Within ML-r²SCAN, the (110) facet of TiV$_{4}$W (No. 216) is found to have a surface energy of 2.8 J m⁻².